monoclinic MgCoFe2Mo2O8 in No. 12; ML-r2SCAN+U; F_vib(200 K): 58 meV atom⁻¹